Surrogate-model predictions

{"compound": "polar orthorhombic HfO2", "system": "extra N atom between lattice sites as a nearest neighbour of a single Ta atom replacing Hf", "method": "surrogate HSE06", "energy gain upon Ta_Hf(-4) + N_i(-1) → Ta_Hf–N_i(-5) [eV]": -0.07}
{"compound": "zircon-type HfSiO4", "system": "substitutional Be on the Si site in the first coordination shell of the O monovacancy", "method": "surrogate HSE06", "defect-pair binding energy for Be_Si(-2) + v_O(+1) → Be_Si–v_O(-1) [eV]": 1.93}